Machine-learning estimates, not calculations

Task: estimate the surrogate r²SCAN+rVV10 result for cubic cobalt monosilicide (100) with a Mn5Si3-type Y5Si3(10-10) overlayer.
Answer: interfacial work of separation 3.03 J/m2

Q: What does surrogate r²SCAN+rVV10 give for orthorhombic germanium selenide (100) with a monoclinic Ni3Sn4(20-1) overlayer (remark: this method failed a lab check: work of separation)?
A: The interfacial work of separation is 0.93 J/m2.